Machine-learning estimates, not calculations

According to ML-estimated r2SCAN+rVV10, P63/mmc BaAgP(11-20) with an I41md tantalum arsenide (103) overlayer (remark: this method failed a lab check: work of separation) has an ideal work of separation of 1.25 J/m^2.

According to ML-estimated r2SCAN+rVV10, Pnma antimony trisulfide (100) with a Pm-3n Nb3Au(100) overlayer (remark: this method failed a lab check: work of separation) has an ideal work of separation of 2.8 J/m^2.

According to ML-estimated r2SCAN+rVV10, Fd-3m silver molybdate (110) with an Immm Nb3B4(001) overlayer (remark: this method failed a lab check: work of separation) has an ideal work of separation of 2.8 J/m^2.

At the ML-estimated r2SCAN+rVV10 level, Fmmm Cs2P3(001) with an I4/mcm Pt3Ge(101) overlayer (remark: this method failed a lab check: work of separation) shows an ideal work of separation of 0.53 J/m^2.

At the ML-estimated r2SCAN+rVV10 level, P63mc cadmium sulfide (10-10) with a Fm-3m yttrium nitride (100) overlayer shows an ideal work of separation of 0.9 J/m^2.

At the ML-estimated r2SCAN+rVV10 level, P63/mmc rhodium monotelluride (10-10) with a Cmcm SrSn(010) overlayer shows an ideal work of separation of 1 J/m^2.

According to ML-estimated r2SCAN+rVV10, Pnma Nb2C(100) on I4/mmm Y2BiO2(001) has an ideal work of separation of 2.36 J/m^2.

According to ML-estimated r2SCAN+rVV10, an Al3Sc(111) coating on osmium dioxide (101) (rutile type) (remark: this method has passed no lab check, and failed one on pairs that react) has an ideal work of separation of 3.56 J/m^2.

According to ML-estimated r2SCAN+rVV10, Pbcn FeAl3Si2(001) on P63/mmc PtSn(10-11) has an ideal work of separation of 3.55 J/m^2.

At the ML-estimated r2SCAN+rVV10 level, P4/mbm Nb3B2(100) with a P63/mmc nickel antimonide (10-10) overlayer shows an ideal work of separation of 2.71 J/m^2.

At the ML-estimated r2SCAN+rVV10 level, a gold(001) coating on dimolybdenum boride (101) (CuAl2 type) (remark: this method has passed no lab check, and failed one on pairs that react) shows an ideal work of separation of 3.44 J/m^2.

At the ML-estimated r2SCAN+rVV10 level, C2/c bismuth vanadate (11-1) with a Pm-3m HoRh(110) overlayer (remark: this method failed a lab check: work of separation) shows an ideal work of separation of 2.48 J/m^2.

According to ML-estimated r2SCAN+rVV10, Pm-3m MgPd(110) with an Im-3m chromium(110) overlayer has an ideal work of separation of 3.03 J/m^2.

According to ML-estimated r2SCAN+rVV10, P63/mmc Cd(0001) on Pnma Pd3B(010) has an ideal work of separation of 2.62 J/m^2.

At the ML-estimated r2SCAN+rVV10 level, I4/mmm WSi2(110) on Fm-3m Pd(110) shows an ideal work of separation of 4.36 J/m^2.

At the ML-estimated r2SCAN+rVV10 level, R-3m GST124(0001) with a R-3m calcium cyanamide (01-12) overlayer shows an ideal work of separation of 0.32 J/m^2.

At the ML-estimated r2SCAN+rVV10 level, P63/mmc tungsten disulfide (0001) with a P63/mmc erbium(10-11) overlayer (remark: this method failed a lab check: work of separation) shows an ideal work of separation of 1.63 J/m^2.

According to ML-estimated r2SCAN+rVV10, P63/mcm Zr5Al3C(10-10) with a Pm-3m HfIr3(100) overlayer has an ideal work of separation of 5.91 J/m^2.

According to ML-estimated r2SCAN+rVV10, R-3c ferric oxide (10-11) with a R-3m magnesium cyanamide (01-12) overlayer has an ideal work of separation of 0.78 J/m^2.

According to ML-estimated r2SCAN+rVV10, Pa-3 zinc diselenide (100) with a R-3m Ti8C5(01-12) overlayer (remark: this method failed a lab check: work of separation) has an ideal work of separation of 3.37 J/m^2.

According to ML-estimated r2SCAN+rVV10, P42/mnm molybdenum dioxide (001) with a P4132 Nb3Al2C(100) overlayer has an ideal work of separation of 3.42 J/m^2.

At the ML-estimated r2SCAN+rVV10 level, Fd-3m dititanium carbide (111) with a P63/mmc Pt2B(10-10) overlayer shows an ideal work of separation of 5.62 J/m^2.

According to ML-estimated r2SCAN+rVV10, R-3m CuRhO2(10-14) on P42/mnm MgF2(110) has an ideal work of separation of 1.25 J/m^2.

According to ML-estimated r2SCAN+rVV10, Fm-3m calcium sulfide (100) with a Pm-3m MgAu(111) overlayer (remark: this method failed a lab check: work of separation) has an ideal work of separation of 0.89 J/m^2.

At the ML-estimated r2SCAN+rVV10 level, Im-3m Ir3Ge7(110) on Fm-3m Mg2Ge(110) (remark: this method failed a lab check: work of separation) shows an ideal work of separation of 1.87 J/m^2.

At the ML-estimated r2SCAN+rVV10 level, P4/mmm NbRu(110) on I4/mmm VNi3(001) shows an ideal work of separation of 5.18 J/m^2.

At the ML-estimated r2SCAN+rVV10 level, I41/amd tantalum borate (110) with a P63mc beryllium oxide (10-10) overlayer shows an ideal work of separation of 0.61 J/m^2.

According to ML-estimated r2SCAN+rVV10, Fddd RuGa2(010) with a R-3m uranyl fluoride (0001) overlayer has an ideal work of separation of 0.63 J/m^2.

At the ML-estimated r2SCAN+rVV10 level, a palladium(111) coating on iridium monosilicide (011) (MnP type) (remark: this method has passed no lab check, and failed one on pairs that react) shows an ideal work of separation of 3.68 J/m^2.

At the ML-estimated r2SCAN+rVV10 level, P21/c Ba2Bi2O5(10-1) with a P-421m barium triselenide (101) overlayer shows an ideal work of separation of 0.66 J/m^2.

According to ML-estimated r2SCAN+rVV10, R-3m aluminum carbide (0001) with a Fm-3m yttrium phosphide (100) overlayer (remark: this method failed a lab check: work of separation) has an ideal work of separation of 0.86 J/m^2.

According to ML-estimated r2SCAN+rVV10, R-3c calcium carbonate (0001) with a F-43m boron nitride (111)A overlayer has an ideal work of separation of 1.64 J/m^2.